amorphous Si-Al-Y-O-N (cation ratio Si:Al:Y = 73:19:8, N/(N+O) = 0.09) / ML-HSE06 (remark: a learned potential made the glass) / estimated electronic gap counting tail states 5.14 eV
Fm-3m rubidium bromide (100) with a Cmcm silver copper sulfide (010) overlayer / ML-r²SCAN+rVV10 with HSE06 band edges / valence band discontinuity ΔE_v (positive if higher in AgCuS) 1.00 eV